# Estimates from a network trained on simulations for known or invented materials (not simulated directly)

* junction between β-Al<sub>x</sub>In<sub>1−x</sub>GaO<sub>3</sub> (x = 0.75) and β-Al<sub>1.5</sub>In<sub>0.25</sub>Ga<sub>0.25</sub>O<sub>3</sub> grown on β-Al<sub>1.25</sub>Ga<sub>0.75</sub>O<sub>3</sub>(−201): an ML model of a dielectric-dependent hybrid+SOC (remark: this method failed a lab check) valence band offset E<sub>v</sub>(β-Al<sub>0.75</sub>In<sub>0.25</sub>GaO<sub>3</sub>) − E<sub>v</sub>(β-Al<sub>1.5</sub>In<sub>0.25</sub>Ga<sub>0.25</sub>O<sub>3</sub>) 0.24 eV
* Sr0.5Pb0.5TiO3/PbTiO3 on GdScO3(001): an ML model of a dielectric-dependent hybrid+SOC (remark: this method failed a lab check) valence band offset E<sub>v</sub>(Sr<sub>0.5</sub>Pb<sub>0.5</sub>TiO<sub>3</sub>) − E<sub>v</sub>(PbTiO<sub>3</sub>) -0.11 eV
* KSbO3/CaZr0.5Ti0.5O3 on NdGaO3(001): an ML model of a dielectric-dependent hybrid+SOC (remark: this method failed a lab check) valence band offset E<sub>v</sub>(KSbO<sub>3</sub>) − E<sub>v</sub>(CaZr<sub>0.5</sub>Ti<sub>0.5</sub>O<sub>3</sub>) -0.44 eV
* YScO3/Ba0.5Sr0.5HfO3 on LSAT(001): an ML model of a dielectric-dependent hybrid+SOC (remark: this method failed a lab check) valence band offset E<sub>v</sub>(YScO<sub>3</sub>) − E<sub>v</sub>(Ba<sub>0.5</sub>Sr<sub>0.5</sub>HfO<sub>3</sub>) 0.42 eV
* junction between CaSnO<sub>3</sub> and CsTaO<sub>3</sub> grown on K<sub>0.5</sub>Ag<sub>0.5</sub>TaO<sub>3</sub>(001): an ML model of a dielectric-dependent hybrid+SOC (remark: this method failed a lab check) valence band offset E<sub>v</sub>(CaSnO<sub>3</sub>) − E<sub>v</sub>(CsTaO<sub>3</sub>) -0.62 eV
* junction between Ba<sub>0.5</sub>Pb<sub>0.5</sub>Zr<sub>0.5</sub>Sn<sub>0.5</sub>O<sub>3</sub> and BiScO<sub>3</sub> grown on SrTiO<sub>3</sub>(001): an ML model of a dielectric-dependent hybrid+SOC (remark: this method failed a lab check) valence band offset E<sub>v</sub>(Ba<sub>0.5</sub>Pb<sub>0.5</sub>Zr<sub>0.5</sub>Sn<sub>0.5</sub>O<sub>3</sub>) − E<sub>v</sub>(BiScO<sub>3</sub>) -0.53 eV
* β-Al1.5In0.25Ga0.25O3/β-Al1.25In0.25Ga0.5O3 on β-Al0.75Ga1.25O3(010): an ML model of a dielectric-dependent hybrid+SOC (remark: this method failed a lab check) valence band offset E<sub>v</sub>(β-Al<sub>1.5</sub>In<sub>0.25</sub>Ga<sub>0.25</sub>O<sub>3</sub>) − E<sub>v</sub>(β-Al<sub>1.25</sub>In<sub>0.25</sub>Ga<sub>0.5</sub>O<sub>3</sub>) -0.06 eV
* PbHf0.25Ti0.75O3/NaNbO3 on Ba0.5Sr0.5TiO3(001): an ML model of a dielectric-dependent hybrid+SOC (remark: this method failed a lab check) valence band offset E<sub>v</sub>(PbHf<sub>0.25</sub>Ti<sub>0.75</sub>O<sub>3</sub>) − E<sub>v</sub>(NaNbO<sub>3</sub>) 0.99 eV
* LaAlO3/Y0.5Bi0.5ScO3 on SrTiO3(001): an ML model of a dielectric-dependent hybrid+SOC (remark: this method failed a lab check) valence band offset E<sub>v</sub>(LaAlO<sub>3</sub>) − E<sub>v</sub>(Y<sub>0.5</sub>Bi<sub>0.5</sub>ScO<sub>3</sub>) -1.01 eV
* junction between Ca<sub>0.5</sub>Pb<sub>0.5</sub>Zr<sub>0.5</sub>Ge<sub>0.5</sub>O<sub>3</sub> and PbTiO<sub>3</sub> grown on NaTa<sub>0.5</sub>Sb<sub>0.5</sub>O<sub>3</sub>(001): an ML model of a dielectric-dependent hybrid+SOC (remark: this method failed a lab check) valence band offset E<sub>v</sub>(Ca<sub>0.5</sub>Pb<sub>0.5</sub>Zr<sub>0.5</sub>Ge<sub>0.5</sub>O<sub>3</sub>) − E<sub>v</sub>(PbTiO<sub>3</sub>) -0.16 eV
* junction between β-(In<sub>x</sub>Ga<sub>1−x</sub>)<sub>2</sub>O<sub>3</sub> (x = 0.25) and β-(Al<sub>x</sub>Ga<sub>1−x</sub>)<sub>2</sub>O<sub>3</sub> (x = 0.375) grown on β-Al<sub>0.25</sub>Ga<sub>1.75</sub>O<sub>3</sub>(−201): an ML model of a dielectric-dependent hybrid+SOC (remark: this method failed a lab check) valence band offset E<sub>v</sub>(β-In<sub>0.5</sub>Ga<sub>1.5</sub>O<sub>3</sub>) − E<sub>v</sub>(β-Al<sub>0.75</sub>Ga<sub>1.25</sub>O<sub>3</sub>) 0.43 eV
* junction between Sr<sub>x</sub>Pb<sub>1−x</sub>TiO<sub>3</sub> (x = 0.5) and La<sub>x</sub>Y<sub>1−x</sub>AlO<sub>3</sub> (x = 0.5) grown on CaTiO<sub>3</sub>(001): an ML model of a dielectric-dependent hybrid+SOC (remark: this method failed a lab check) valence band offset E<sub>v</sub>(Sr<sub>0.5</sub>Pb<sub>0.5</sub>TiO<sub>3</sub>) − E<sub>v</sub>(La<sub>0.5</sub>Y<sub>0.5</sub>AlO<sub>3</sub>) 1.46 eV
* junction between β-Al<sub>1.25</sub>In<sub>0.25</sub>Ga<sub>0.5</sub>O<sub>3</sub> and β-LuInO<sub>3</sub> grown on β-Ga<sub>2</sub>O<sub>3</sub>(001): an ML model of a dielectric-dependent hybrid+SOC (remark: this method failed a lab check) valence band offset E<sub>v</sub>(β-Al<sub>1.25</sub>In<sub>0.25</sub>Ga<sub>0.5</sub>O<sub>3</sub>) − E<sub>v</sub>(β-LuInO<sub>3</sub>) -0.83 eV
* junction between LaScO<sub>3</sub> and Ba<sub>0.5</sub>Pb<sub>0.5</sub>Sn<sub>0.25</sub>Ti<sub>0.75</sub>O<sub>3</sub> grown on SrTiO<sub>3</sub>(001): an ML model of a dielectric-dependent hybrid+SOC (remark: this method failed a lab check) valence band offset E<sub>v</sub>(LaScO<sub>3</sub>) − E<sub>v</sub>(Ba<sub>0.5</sub>Pb<sub>0.5</sub>Sn<sub>0.25</sub>Ti<sub>0.75</sub>O<sub>3</sub>) -0.64 eV
* junction between SrSnO<sub>3</sub> and PbHfO<sub>3</sub> grown on PbHf<sub>0.75</sub>Sn<sub>0.25</sub>O<sub>3</sub>(001): an ML model of a dielectric-dependent hybrid+SOC (remark: this method failed a lab check) valence band offset E<sub>v</sub>(SrSnO<sub>3</sub>) − E<sub>v</sub>(PbHfO<sub>3</sub>) -1.35 eV
* junction between Ba<sub>0.5</sub>Ca<sub>0.5</sub>Hf<sub>0.25</sub>Ti<sub>0.75</sub>O<sub>3</sub> and AgTaO<sub>3</sub> grown on K<sub>0.5</sub>Ag<sub>0.5</sub>TaO<sub>3</sub>(001): an ML model of a dielectric-dependent hybrid+SOC (remark: this method failed a lab check) valence band offset E<sub>v</sub>(Ba<sub>0.5</sub>Ca<sub>0.5</sub>Hf<sub>0.25</sub>Ti<sub>0.75</sub>O<sub>3</sub>) − E<sub>v</sub>(AgTaO<sub>3</sub>) -0.54 eV